Predictions of a model fitted to DFT for known or invented materials:

At the ML-r2SCAN meta-GGA level, monoclinic Rh$_3$Pd$_4$F$_{10}$P$_4$ (P2$_1$/c, monoclinic) shows an estimated band gap of 0.00 eV.